Estimates for ideal, clean interfaces

surrogate r²SCAN+rVV10 run on B2 HoRh(110)/orthorhombic Sr2Ta2O7(010) interface (remark: this method failed a lab check: work of separation) finished: work of separation = 1.3 J/m^2
surrogate r²SCAN+rVV10 run on B2 TiRe(110)/scheelite-type CaZnF4(001) interface (remark: this method failed a lab check: work of separation) finished: work of separation = 1.5 J/m^2
surrogate r²SCAN+rVV10 run on Pna21 ZnCl2(010) on Pm-3m BaSnO3(110) finished: work of separation = 1.2 J/m^2
surrogate r²SCAN+rVV10 run on bcc W(100)/tetragonal PtS(101) interface (remark: this method failed a lab check: work of separation) finished: work of separation = 3.9 J/m^2
surrogate r²SCAN+rVV10 run on film of Al(001) on anatase-structured TiO2(101) (remark: this method failed a lab check: a work of adhesion's change between two substrates) finished: work of separation = 1 J/m^2
surrogate r²SCAN+rVV10 run on cubic RuAl(110)/hexagonal Sr(10-11) interface finished: work of separation = 2.2 J/m^2
surrogate r²SCAN+rVV10 run on C15 NdMg2(111)/trigonal SrZn2As2(0001) interface (remark: this method failed a lab check: work of separation) finished: work of separation = 1.9 J/m^2
surrogate r²SCAN+rVV10 run on Os(0001) on Al-ended Ti2AlC(0001) (211 MAX structure) (remark: this method has passed no lab check, and failed one on pairs that react) finished: work of separation = 4.5 J/m^2
surrogate r²SCAN+rVV10 run on tetragonal Nb5Te4(110)/trigonal MgCl2(0001) interface (remark: this method failed a lab check: work of separation) finished: work of separation = 0.1 J/m^2
surrogate r²SCAN+rVV10 run on tetragonal TlInSe2(100)/fergusonite PrNbO4(22-1) interface finished: work of separation = 0.6 J/m^2
surrogate r²SCAN+rVV10 run on Y(0001) on VN(001) (rock salt structure) (remark: this method has passed no lab check, and failed one on pairs that react) finished: work of separation = 2.4 J/m^2
surrogate r²SCAN+rVV10 run on cubic Mo3Ga(110)/orthorhombic Nb2C(100) interface finished: work of separation = 5 J/m^2
surrogate r²SCAN+rVV10 run on film of Ir(111) on NaTaO3(120) (remark: this method failed a lab check: a work of adhesion's change between two substrates) finished: work of separation = 1 J/m^2
surrogate r²SCAN+rVV10 run on Pnma Pt2Ge3(100) on P213 CoSi(110) finished: work of separation = 3.2 J/m^2
surrogate r²SCAN+rVV10 run on fcc Pt(110)/SiO2(100) [P4_12_12] interface (remark: this method failed a lab check: work of separation) finished: work of separation = 2.4 J/m^2
surrogate r²SCAN+rVV10 run on cuprite Cu2O(111)/rocksaline MgMoN2(10-10) interface finished: work of separation = 1.6 J/m^2